At the ML model of a dielectric-dependent hybrid+SOC level, the junction between PbHf$_{0.25}$Sn$_{0.75}$O$_3$ and CaSnO$_3$ on a (001) KTa$_{0.25}$Nb$_{0.75}$O$_3$ substrate (remark: this method failed a lab check) shows a ΔE$_v$ (PbHf$_{0.25}$Sn$_{0.75}$O$_3$ relative to CaSnO$_3$) of 1.3 eV. According to an ML model of a dielectric-dependent hybrid+SOC, the junction between β-LuGaO$_3$ and β-AlIn$_{0.25}$Ga$_{0.75}$O$_3$ on a ($\bar{2}$01) β-Ga$_2$O$_3$ substrate (remark: this method failed a lab check) has a ΔE$_v$ (β-LuGaO$_3$ relative to β-AlIn$_{0.25}$Ga$_{0.75}$O$_3$) of 0.3 eV.